Task: estimate the ML-r2SCAN+rVV10 result for La(001) on ZnWO4(010) (wolframite structure) (remark: this method failed a lab check).
Answer: interface separation energy 2.2 J/m^2